Crystal, Space group, System, Functional, Remark, Result
FrLiPo, P4/nmm, -, ML-r2SCAN, -, direction-averaged coefficient of linear thermal expansion (CLTE) at 300 K 28.2 ppm/K
tantalum diphosphide, "P6_222, No. 180", "single P ↔ Ta site swap, charge: 0", ML-r2SCAN, -, energy cost of swapping two nearby atoms 5.04 eV
AuCrS2, "P6_3/mmc, No. 194", (10-10) facet, ML-r2SCAN+rVV10, -, ionization energy 5.68 eV
LaInN2, "R-3m, No. 166", point defect Yb_In, ML-r2SCAN with HSE06 band edges, further charges may be stable, (0/1-) defect level above the top of the valence band 2.03 eV
Mg2In3Rh5Au10, "R3m, No. 160", -, ML-r2SCAN, -, ħω_p 4.29 eV
PaNb3VSnS9, "P1, No. 1", (-111) facet, ML-r2SCAN+rVV10, -, WF 4.66 eV
La2NiO4, Cmce, -, ML-PBE0, -, static k value 36.1
Ge0.6Ca0.4O1.6–GaN interface, -, -, ML-r2SCAN with hybrid band edges, a learned potential made the glass; this method failed a lab check, electron tunneling barrier 1.27 eV
Sr3(BO3)As, "P6_3/mmc, No. 194", -, ML-r2SCAN, -, r2SCAN high-frequency relative permittivity 4.52
CdS2, "Pa-3, No. 205", point defect Br_S, ML-HSE06, further charges may be stable, (1+/0) defect level above the top of the valence band 0.36 eV
"junction between Al0.9375Ga0.0625As0.75Sb0.25 and GaSb, (001) orientation, at the in-plane lattice constant of GaSb", -, -, ML-HSE06 + spin-orbit coupling, this method failed a lab check, conduction band offset (GaSb relative to Al0.9375Ga0.0625As0.75Sb0.25) 0.09 eV
MgNCl, "Cmce, No. 64", -, ML-r2SCAN, -, r2SCAN high-frequency relative permittivity 2.92
ordered PbPd2Sb0.5As1.5, "P-4m2, No. 115", -, ML-r2SCAN, -, G 20.0 GPa
Lu2HfCaS6, "Pmc2_1, No. 26", (010) facet, ML-r2SCAN+rVV10, -, ionization energy 6.43 eV
amorphous Si58Sn42 oxide, -, -, ML-r2SCAN with HSE06's shift, a learned potential made the glass; this method failed a lab check, estimated Tauc gap 3.81 eV
hafnium metal, "P6_3/mmc, No. 194", dilute Y impurity, ML-r2SCAN, -, enthalpy of solution from the pure element 0.64 eV
ThAgAsO, "P4/nmm, No. 129", -, ML-DD-RSH-CAM with spin-orbit coupling, -, estimated Eg 0.49 eV
MgTiSi2, R-3, -, ML-r2SCAN, -, E_form -0.32 eV/atom
Y2MgZrO6, "P2_1/c, No. 14", (112) facet, ML-r2SCAN+rVV10, -, ionization energy 6.35 eV
Th2PtS6 in bilayer form, -, -, ML-r2SCAN+rVV10, this method failed a lab check, separation work 0.344 J/m^2
La3B2, "P2_1/m, No. 11", (201) facet, an ML model of the study of adsorption in HSE06 (starting from r2SCAN's structures), -, ΔE_ads(CO) at the HSE06 level -2.41 eV
ordered BeSn0.5Si0.5As2, "I-4, No. 82", point defect V_As, ML-DD-RSH-CAM, further charges may be stable, (1+/0) defect level above the top of the valence band 0.54 eV
AgHf2TeO8, "Cmmm, No. 65", -, ML-r2SCAN and HSE06, -, optical permittivity ε_opt 4.82
Zn2SiO4(11-20) (R-3) contacted by Ni(100) (Fm-3m), -, -, ML-r2SCAN+rVV10 with HSE06 band edges, this method failed a lab check, electron injection barrier 1.76 eV